Machine-learning estimates, not calculations

- wurtzite GaN, Ga_i-Se_N: ML-HSE pair binding energy (isolated defects minus complex) for (Se_N–Ga_i)^0 from Se_N^+1 + Ga_i^+1 + 2 e⁻ -0.15 eV
- 4H-SiC (space group P63mc), Ca on C's site next to a vacancy of Si: ML-HSE pair binding energy (isolated defects minus complex) for Fermi energy at the valence band edge 5.22 eV